However they are worded, all statements below give machine-learned estimates of the named method's results, not calculations or measurements. Some random noise has been added.

Q: What is the ML-r2SCAN+rVV10 relaxed work of separation (impurity left on the energetically preferred surface) for the bismuth(0001)/yttrium orthovanadate (100) stack with 8.2e14 atoms/cm² of B between the layers (remark: this method failed a lab check: a work of adhesion's change between two substrates)? A: about 0.3 J/m^2.
The short answer is that the ML-r2SCAN meta-GGA relaxed work of separation (impurity left on the energetically preferred surface) for the osmium(0001)/zinc oxide (101̄0) boundary decorated with 0.62 ML of O (remark: not checked against measurements) is 0.3 J/m^2.
Within the ML-r2SCAN+rVV10 approximation, the work of adhesion (energy per area to part the interface into relaxed surfaces, leaving the impurity where the energy is lower) for an overlayer of palladium(111) on BaO-terminated barium stannate (001) with Mg at an areal density of 5.9 nm^-2 at the buried interface (remark: this method failed a lab check: a work of adhesion's change between two substrates) takes the value 2.2 J/m^2.
Applied to the copper(111)/molybdenum dioxide (010) boundary decorated with B impurities at 8.7e14 cm⁻² (remark: not checked against measurements), ML-r2SCAN meta-GGA gives the interfacial work of separation as 1.4 J/m^2.
In the ML-r2SCAN+rVV10 description of platinum(001) on C54-type titanium disilicide (001) with Ti at 6.0 atoms per nm² trapped beneath the film (remark: this method has passed no lab check, and failed one on pairs that react), the relaxed interfacial work of separation is 3.8 J/m^2.
The ML-r2SCAN meta-GGA prediction for the relaxed work of separation (impurity left on the energetically preferred surface) of potassium(110) deposited over 1.2e15 N atoms per square centimetre on tantalum hemicarbide (011̄1) (remark: not checked against measurements) is about 1.7 J/m^2.
